Estimated by a model fitted to DFT

Q: What does ML-predicted r2SCAN+rVV10 give for Pbcn W2C(101) on Fm-3m SrF2(111) (remark: this method failed a lab check: work of separation)?
A: The interfacial work of separation is 0.9 J/m².

Task: estimate the ML-predicted r2SCAN+rVV10 result for MgTe2(100) on KInTe2(110).
Answer: interfacial work of separation 0.3 J/m²

Task: estimate the ML-predicted r2SCAN+rVV10 result for Ru(0001) on LiGaO2(010) (β-NaFeO2 structure) (remark: this method failed a lab check: a work of adhesion's change between two substrates).
Answer: interfacial work of separation 1.8 J/m²

Task: estimate the ML-predicted r2SCAN+rVV10 result for cubic CdS(100) on BaO(100).
Answer: interfacial work of separation 0.8 J/m²

Q: What does ML-predicted r2SCAN+rVV10 give for P63/mmc BN(0001) on Pm-3m UO3(110)?
A: The interfacial work of separation is 0.3 J/m².

Task: estimate the ML-predicted r2SCAN+rVV10 result for GaS(0001) on Ag3PS4(100).
Answer: interfacial work of separation 0.3 J/m²

Q: What does ML-predicted r2SCAN+rVV10 give for Ni2B(211) on NbSi2(0001)?
A: The interfacial work of separation is 4.3 J/m².

Q: What does ML-predicted r2SCAN+rVV10 give for Pd(100) on ZrTe(10-11)?
A: The interfacial work of separation is 3.7 J/m².

Q: What does ML-predicted r2SCAN+rVV10 give for the Re(0001)–Si2N2O(110) interface (remark: this method failed its lab check)?
A: The interfacial work of separation is 2.3 J/m².

Q: What does ML-predicted r2SCAN+rVV10 give for BaAg2(112) on Ag(100)?
A: The interfacial work of separation is 1.7 J/m².

Q: What does ML-predicted r2SCAN+rVV10 give for the Sr(111)–Si-terminated V3Si(111) interface (remark: this method has passed no lab check, and failed one on pairs that react)?
A: The interfacial work of separation is 1.7 J/m².

Q: What does ML-predicted r2SCAN+rVV10 give for MgCN2(01-12) on BaBr2(001)?
A: The interfacial work of separation is 0.5 J/m².

Task: estimate the ML-predicted r2SCAN+rVV10 result for Fm-3m PbSe(100) on P213 FeSi(100).
Answer: interfacial work of separation 1.8 J/m²

Q: What does ML-predicted r2SCAN+rVV10 give for YH2(111) on BaMoO3(111)?
A: The interfacial work of separation is 1.6 J/m².

Task: estimate the ML-predicted r2SCAN+rVV10 result for TaIr3(110) on ZrN(100).
Answer: interfacial work of separation 3.5 J/m²

Task: estimate the ML-predicted r2SCAN+rVV10 result for P63/mcm Ti5Si3(10-10) on Pnma Nb2C(100).
Answer: interfacial work of separation 4.2 J/m²

Q: What does ML-predicted r2SCAN+rVV10 give for cubic TaN(100) on MoP2(010)?
A: The interfacial work of separation is 1.9 J/m².

Task: estimate the ML-predicted r2SCAN+rVV10 result for Cmcm VB(010) on Fm-3m NdSe(100).
Answer: interfacial work of separation 2.8 J/m²

Q: What does ML-predicted r2SCAN+rVV10 give for NiB(111) on Li3Sb(111) (remark: this method failed a lab check: work of separation)?
A: The interfacial work of separation is 1.2 J/m².

Q: What does ML-predicted r2SCAN+rVV10 give for P63mc BeO(10-10) on Fm-3m CaSe(100)?
A: The interfacial work of separation is 1.1 J/m².

Q: What does ML-predicted r2SCAN+rVV10 give for FeCo(110) on MgBe2N2(0001) (remark: this method failed a lab check: work of separation)?
A: The interfacial work of separation is 1.3 J/m².

Task: estimate the ML-predicted r2SCAN+rVV10 result for Ni3Si(100) on Bi2SiO5(100) (remark: this method failed a lab check: work of separation).
Answer: interfacial work of separation 2.1 J/m²

Q: What does ML-predicted r2SCAN+rVV10 give for TiSe2(0001) on Ge2Sb2Te5(0001) (remark: this method failed a lab check: work of separation)?
A: The interfacial work of separation is 0.3 J/m².

Task: estimate the ML-predicted r2SCAN+rVV10 result for Nb(100) on Mo3Te4(10-11).
Answer: interfacial work of separation 2.3 J/m²